Estimated by a model fitted to DFT

Within ML-estimated HSE06, N_i–Cr_i in monoclinic hafnia [P21/c, #14] is found to have a binding energy of the complex ((Cr_i–N_i)^4- formed from Cr_i^- + N_i^3-, energy released on pairing) of -0.11 eV.